ML estimates for real and hypothetical materials (not calculations).

ML-r²SCAN+rVV10 gives the Mo-terminated A15-type Mo₃Si(001)–Ni(111) interface (remark: this method failed a lab check) an interface separation energy of 4.19 J m-2.
ML-r²SCAN+rVV10 gives the B-terminated aluminium diboride-type VB₂(0001)–Ni(001) interface (remark: this method failed a lab check) an interface separation energy of 5.02 J m-2.
ML-r²SCAN+rVV10 predicts that the anti-anatase-type Mo₂N(001)–Re(0001) interface (remark: this method failed a lab check) has an interface separation energy of 4.19 J m-2.
ML-r²SCAN+rVV10 gives the B-type pentoxide-type Ta₂O₅(100)–Rh(001) interface (remark: this method failed a lab check) an interface separation energy of 1.55 J m-2.
ML-r²SCAN+rVV10 gives the rock salt-type TiC(110)–CoAl(110) interface (remark: this method failed a lab check) an interface separation energy of 4.23 J m-2.
ML-r²SCAN+rVV10 gives the rhombohedral perovskite-type LaAlO₃(112̄0)–Al(111) interface (remark: this method failed a lab check) an interface separation energy of 1.18 J m-2.
ML-r²SCAN+rVV10 predicts that the rutile-type MgF₂(101)–W(110) interface (remark: this method failed a lab check) has an interface separation energy of 0.76 J m-2.
ML-r²SCAN+rVV10 gives the rock salt-type NbC(001)–Cu(111) interface (remark: this method failed a lab check) an interface separation energy of 2.38 J m-2.
ML-r²SCAN+rVV10 gives Rh(111) on Mo2C(110) (ζ-Fe2N structure) (remark: this method failed a lab check) an interface separation energy of 4.69 J m-2.
ML-r²SCAN+rVV10 gives the Sn-terminated orthorhombic perovskite-type CaSnO₃(010)–Pb(001) interface (remark: this method failed a lab check) an interface separation energy of 0.81 J m-2.
ML-r²SCAN+rVV10 predicts that the Fe2P-type Pd₂Si(112̄1)–Ag(001) interface (remark: this method failed a lab check) has an interface separation energy of 2.30 J m-2.
ML-r²SCAN+rVV10 gives the Nb-terminated aluminium diboride-type NbB₂(0001)–Re(0001) interface (remark: this method failed a lab check) an interface separation energy of 5.77 J m-2.
ML-r²SCAN+rVV10 predicts that the wolframite-type MgWO₄(010)–Cr(110) interface (remark: this method failed a lab check) has an interface separation energy of 1.34 J m-2.
ML-r²SCAN+rVV10 predicts that the ilmenite-type ZnTiO₃(0001)–Tl(0001) interface (remark: this method failed a lab check) has an interface separation energy of 0.73 J m-2.
ML-r²SCAN+rVV10 gives the rutile-type SnO₂(110)–Bi(0001) interface (remark: this method failed a lab check) an interface separation energy of 0.71 J m-2.
ML-r²SCAN+rVV10 gives the cubic perovskite-type KMgF₃(110)–Cu(001) interface (remark: this method failed a lab check) an interface separation energy of 0.56 J m-2.
ML-r²SCAN+rVV10 gives the fluorite-type PbF₂(110)–Cd(0001) interface (remark: this method failed a lab check) an interface separation energy of 0.37 J m-2.
ML-r²SCAN+rVV10 gives the B-type pentoxide-type Nb₂O₅(111)–TiAl(101) interface (remark: this method failed a lab check) an interface separation energy of 2.19 J m-2.
ML-r²SCAN+rVV10 gives the C49-type ZrSi₂(001)–K(110) interface (remark: this method failed a lab check) an interface separation energy of 0.95 J m-2.
ML-r²SCAN+rVV10 gives the C-terminated antiperovskite-type Ti₃AlC(111)–Co(0001) interface (remark: this method failed a lab check) an interface separation energy of 4.64 J m-2.
ML-r²SCAN+rVV10 gives CuPd(110) on NaF(001) (rock salt structure) (remark: this method failed a lab check) an interface separation energy of 0.46 J m-2.
ML-r²SCAN+rVV10 predicts that the rutile-type ZnF₂(100)–Pb(111) interface (remark: this method failed a lab check) has an interface separation energy of 0.28 J m-2.
ML-r²SCAN+rVV10 predicts that CoAl(110) on Zr-ended SrZrO3(010) (orthorhombic perovskite structure) (remark: this method failed a lab check) has an interface separation energy of 1.37 J m-2.
ML-r²SCAN+rVV10 gives the rutile-type SnO₂(110)–Ga(010) interface (remark: this method failed a lab check) an interface separation energy of 1.62 J m-2.